ML-DFT (r2SCAN) gives the In3Pt/a-Al2O3 interface, with 2 interfacial O atoms per nm² (remark: a learned potential made the glass; this method failed a lab check) an EWF of 4.59 eV.
ML-r²SCAN+U predicts that Fe2Mn3LaCs4O14 (space group P1, #1) has a bulk modulus B_0 of 36.1 GPa.
ML-r²SCAN with HSE06 band edges predicts that a nitrogen dopant on an oxygen site in Zr3SiO8 (space group I-42m, #121) (remark: further charges may be stable) has a (0/-) level relative to the valence band maximum of 1.91 eV.
ML-r²SCAN+rVV10 with HSE06 band edges gives Ti(0001) in contact with BeO(11−20) a Schottky barrier height for electrons of 4.50 eV.